Compound; Space group; Theory; ΔE_f [eV per atom]
Nb3GaCa; #63; ML-r2SCANh; -0.08
Zn4NiRh; #174; ML-r2SCAN; -0.26
ZnNiAs2Se2; Cm; ML-r2SCAN+rVV10; -0.32
KBaPuO4; I4mm; ML-r2SCAN+U; -2.90